Estimates from a network trained on simulations for possibly hypothetical materials:

We ran ML-r2SCAN meta-GGA on La2RhPd3P4 (space group No. 115) and found that its product of resistivity and mean free path is 21.0 ×10⁻¹⁶ Ω m².